# Estimates from a network trained on simulations for possibly hypothetical materials (not first-principles results)

Task: estimate the ML-r²SCAN+rVV10 result for FrKI₂ (space group R3̄m, no. 166).
Answer: bulk modulus 12.1 GPa

Task: estimate the ML-r2SCAN result for Na3Sr12LiSb4O24 (space group Pmn21).
Answer: bulk modulus 91 GPa

Task: estimate the ML-r2SCAN result for Fe₈Co₂Zn (space group C2/m, no. 12).
Answer: bulk modulus 175 GPa

Q: What does ML-r²SCAN+U give for Na₄CrO₄ (space group P1̄, no. 2)?
A: The bulk modulus is 59 GPa.